Ti₂CdO₅ (Cmcm) | ML-r²SCAN shifted to the HSE06 gap | coefficient of direct absorption for 589 nm light: 0.0 per μm
Zr5P3 (I4/mcm) | ML-DFT-r2SCAN | imaginary part of the interband dielectric function at 1.5 eV: 25.7